Machine-learning estimates, not calculations

Q: What does ML-predicted DFT-HSE06 give for a defect pair of a B-on-Sn substitution and an I-on-O substitution in rutile tin(IV) oxide [P4_2/mnm, tetragonal]?
A: The Eb for B_Sn^-1 + I_O^+1 -> (B_Sn–I_O)^0 (positive = bound) is 1.95 eV.

Task: estimate the ML-DFT-HSE06 result for F on Si's site next to Pt on Ge's site in zinc-blende SiGe [F-43m] (an ordered alloy).
Answer: Eb for F_Si^+1 + Pt_Ge^0 -> (F_Si–Pt_Ge)^+1 (positive = bound) 1.83 eV

Task: estimate the ML-estimated DFT-HSE06 result for B on In's site next to interstitial Be in zinc-blende InP [F-43m].
Answer: Eb for EF at the CBM (positive = bound) 0.8 eV

Q: What does surrogate DFT-HSE06 give for a defect pair of a Ge-on-Ga substitution and an interstitial Co atom in wurtzite gallium mononitride?
A: The Eb for Ge_Ga^+1 + Co_i^+2 -> (Ge_Ga–Co_i)^+3 (positive = bound) is -1.15 eV.

Task: estimate the ML-estimated DFT-HSE06 result for a defect pair of a Mn-on-Ga substitution and a S-on-P substitution in cubic gallium monophosphide.
Answer: Eb for Mn_Ga^-1 + S_P^+1 -> (Mn_Ga–S_P)^0 (positive = bound) 0.79 eV

Task: estimate the ML-estimated DFT-HSE06 result for a defect pair of an Al-on-Ga substitution and a Cd-on-Zn substitution in indium gallium zinc oxide [P2/m, monoclinic] (an ordered alloy).
Answer: Eb for neutral pair from neutral constituents (positive = bound) 0.05 eV

Q: What does surrogate DFT-HSE06 give for Se on Si's site next to interstitial K in diamond cubic Si [Fd-3m]?
A: The Eb for Se_Si^0 + K_i^+1 + e⁻ -> (Se_Si–K_i)^0 (positive = bound) is 0.56 eV.

Task: estimate the ML-DFT-HSE06 result for As on C's site next to Zn on Si's site in 4H-SiC [P63mc].
Answer: Eb for neutral pair from neutral constituents (positive = bound) 3.7 eV

Q: What does ML-predicted DFT-HSE06 give for a defect pair of a Fe-on-Si substitution and a Mg-on-Si substitution in β-trisilicon tetranitride?
A: The Eb for Fe_Si^0 + Mg_Si^0 -> (Fe_Si–Mg_Si)^0 (positive = bound) is 1.01 eV.

Q: What does ML-predicted DFT-HSE06 give for Cu on Hf's site next to Lu on Zr's site in HfZrO4 [Pc] (an ordered alloy)?
A: The Eb for neutral pair from neutral constituents (positive = bound) is 0.97 eV.

Task: estimate the surrogate DFT-HSE06 result for a defect pair of a Sn-on-Ca substitution and the F vacancy in calcium difluoride [Fm-3m, cubic].
Answer: Eb for EF at the CBM (positive = bound) 1.44 eV

Q: What does ML-estimated DFT-HSE06 give for a defect pair of a S-on-O substitution and a W-on-Cu substitution in red copper oxide [Pn-3m, cubic]?
A: The Eb for S_O^0 + W_Cu^-1 -> (S_O–W_Cu)^-1 (positive = bound) is 0.12 eV.